| Formula | Space group | Case | Functional | Remark | Result |
|---|---|---|---|---|---|
| triclinic C18H16MnN5O4 | P-1, No. 2 | - | ML-r2SCAN+rVV10 | - | predicted VBM–CBM gap 1.9 eV |
| tetragonal MoAlSr2O6 | I4/mmm, No. 139 | (103)-oriented surface, from the bulk band edges | ML-hybrid DFT (HSE06) | - | ionization potential (IP) 5.0 eV |
| orthorhombic N4H4 | Pmna, No. 53 | - | ML-r2SCAN+rVV10 | - | valence-band hole effective mass 3.0 m_e |
| cubic HgGa8As11P | F-43m, No. 216 | at 300 kelvin | ML-DFT (r2SCAN) | - | κ_L (isotopically pure) 6 W/(m K) |
| tetragonal In2Te2O | I4_1md, No. 109 | - | ML-r2SCAN+rVV10 | without LO-TO splitting | highest-frequency Γ mode without LO–TO splitting 547 cm^-1 |
| Sr6AlInTe8 | Pmc21 | - | ML-DFT (r2SCAN) | - | shear modulus 18 GPa |
| cubic ZnO | F-43m, No. 216 | iron on the zinc site, defect formation energy minimized over growth conditions | ML-r2SCAN with HSE06 band edges | further charges may be stable | defect formation energy E^f for a mid-gap Fermi level -0.5 eV |
| tetragonal ZnNa2GeSe4 | I-4, No. 82 | - | ML-DFT (r2SCAN) | - | r2SCAN electronic dielectric constant 5.1 |
| ScS2 (2L) | - | - | ML-r2SCAN+rVV10 | this method failed a lab check | interfacial work of separation 0.34 J/m² |
| hexagonal ScMg2S3 | P6_3/mmc, No. 194 | - | ML-hybrid DFT (HSE06) | - | predicted VBM–CBM gap 0.0 eV |
| Pnma ZrPtGe(001)/C2/c LuNbO4(010) stack | - | - | ML-r2SCAN+rVV10 | this method failed a lab check | separation work 1.3 J/m² |
| a-Co41Zr33Nb16Al10 | - | - | ML-DFT (r2SCAN) | a learned potential made the glass; the modulus is about 15% above a fully relaxed glass's | modulus of elasticity in tension 107 GPa |
| Fm-3m NaBr(110) on I4/mmm La2O2Te(103) | - | - | ML-r2SCAN+rVV10 with HSE06 band edges | - | valence band discontinuity ΔE_v (positive if higher in NaBr) -2.9 eV |
| Ta(110) on WO3(−101) (monoclinic tungsten trioxide type) | - | - | ML-r2SCAN+rVV10 with HSE06 band edges | - | φ_Bn -0.1 eV |
| CuCoO2 | R-3m | - | ML-r2SCAN+U | without LO-TO splitting | highest-frequency Γ mode without LO–TO splitting 732 cm^-1 |
| AlN(0001) contacted by Rh | - | - | ML-DFT (r2SCAN) | - | specific interfacial energy 2.3 J/m² |
| interface of SrxPb1−xHfO3 (x = 0.5) with BiAlxSc1−xO3 (x = 0.25) grown on SrTiO3(001) | - | - | an ML model of a dielectric-dependent hybrid with spin–orbit coupling | this method failed a lab check | valence band discontinuity ΔE_v (positive if higher in Sr0.5Pb0.5HfO3) 0.0 eV |
| orthorhombic Al6Zn4O12S | Amm2, No. 38 | - | ML-DFT (r2SCAN) | - | predicted VBM–CBM gap 3.8 eV |
| R-3m CdCl2(0001) on an Immm Na2PtO2(010) substrate | - | - | ML-r2SCAN+rVV10 with HSE06 band edges | - | valence band discontinuity ΔE_v (positive if higher in CdCl2) -4.0 eV |
| monoclinic Zn3Ag2F8 | C2/m, No. 12 | interstitial sodium atom, defect formation energy minimized over growth conditions | ML-r2SCAN with HSE06 band edges | further charges may be stable | defect formation energy E^f for a mid-gap Fermi level 0.8 eV |
| monoclinic Co3Tl2F8 | Pc, No. 7 | - | ML-r2SCAN+U | - | average electron effective mass 2.7 m_e |
| a-Sr0.52Al0.48O0.67N0.38 | - | - | ML-hybrid DFT (HSE06) | a learned potential made the glass | predicted E_g (with band tails) 2.9 eV |
| tetragonal Ca8Sb5Br | I-4, No. 82 | at 300 kelvin | ML-DFT (r2SCAN) | - | κ_L (isotopically pure) 1.1 W/(m K) |
| orthorhombic IrRhB2 | Pmma, No. 51 | - | ML-DFT (r2SCAN) | - | predicted VBM–CBM gap 0.0 eV |
| tetragonal IrNi2Nb | P4/mmm, No. 123 | - | ML-DFT (r2SCAN) | - | plasma energy 2.9 eV |
| orthorhombic ScGeH | Cmcm, No. 63 | (001)-oriented surface | ML-DFT (r2SCAN) | - | surface energy γ 1.0 J/m² |
| CsBaLaIrO6 | F-43m | Cs and Ir on each other's sites, charge: 0 | ML-r2SCAN+U | - | defect formation energy E_form of a closely spaced antisite pair 6.6 eV |
| trigonal Al2InBS6 | P3_1, No. 144 | aluminum vacancy defect, defect formation energy minimized over growth conditions | ML-r2SCAN with HSE06 band edges | further charges may be stable | defect formation energy E^f for a mid-gap Fermi level 1.7 eV |
| Zn3Fe2SnS8 | Pc | - | ML-DFT (r2SCAN) | - | compression modulus 46 GPa |
| P-3m1 PtTe2(0001)/C2/c BeP2(11-1) stack | - | - | ML-r2SCAN+rVV10 with HSE06 band edges | this method failed a lab check | φ_Bn 0.8 eV |
| orthorhombic GaSc3Te6 | Cmc2_1, No. 36 | copper on the scandium site, defect formation energy minimized over growth conditions | ML-r2SCAN+rVV10 with HSE06 band edges | further charges may be stable | defect formation energy E^f for a mid-gap Fermi level 0.5 eV |
| hexagonal TlCoLa3S7 | P6_3, No. 173 | at 300 kelvin | ML-DFT (r2SCAN) | - | κ_L (isotopically pure) 1.0 W/(m K) |